This document contains no calculations or measurements, only machine-learned estimates of what each named method would give. Some random noise has been added.

The work of separation (relaxed, with the impurity staying on whichever surface gives the lower energy) for the Mg(0001)/Ti2N(111) (anti-rutile structure) junction incorporating 4.7 atoms/nm² of Mg (remark: this method has passed no lab check, and failed one on pairs that react), according to estimated r2SCAN+rVV10, is 1.4 J/m².
The estimated r2SCAN+rVV10 value of the separation energy per unit area (after relaxation, impurity kept on the side that minimizes the energy) for an interface holding Cl at 7.4 atoms per nm² between TiN(001) and rhombohedral perovskite-type LaAlO3(11-20) (remark: this method failed a lab check: a work of adhesion's change between two substrates) is 0.7 J/m².
This section concerns the Au(111)/Ti-ended Ti2SC(0001) (211 MAX structure) boundary decorated with N at an areal density of 12.9 nm^-2 (remark: not checked against measurements), whose relaxed separation work in estimated r2SCAN is about 0.3 J/m2.
Property: relaxed film-substrate work of separation; system: CuAu(101) on MoB(112) (α-MoB structure) with Cl at 0.33 monolayer coverage trapped beneath the film (remark: not checked against measurements); estimated r2SCAN value: 0.1 J/m2.
Within estimated r2SCAN+rVV10, the relaxed interfacial work of separation for a layer of Al(111) on a substrate of Hf-ended HfB2(0001) (aluminium diboride structure) with 6.7 Cl atoms per square nanometre sandwiched between them (remark: this method has passed no lab check, and failed one on pairs that react) comes to 0.6 J/m2.
Turning to the Pt(111)-on-ZnO(11-20) (wurtzite structure) interface carrying 0.62 ML of O (remark: this method failed a lab check: a work of adhesion's change between two substrates), the estimated r2SCAN+rVV10 impurity-modified work of separation amounts to 1.0 J/m².
For the Co(0001)/Al-ended Ti2AlN(0001) (211 MAX structure) junction incorporating F at an areal density of 8.7 nm^-2 (remark: not checked against measurements), the estimated r2SCAN work of separation after relaxation is about 3.0 J/m2.
The estimated r2SCAN+rVV10 data give the relaxed separation work (lower of the values for leaving the impurity on the film or on the substrate) for the Nb(110)/Al2O3(11-20) (corundum structure) junction incorporating S at an areal density of 11.2 nm^-2 (remark: this method failed a lab check: a work of adhesion's change between two substrates) as about 0.5 J/m2.
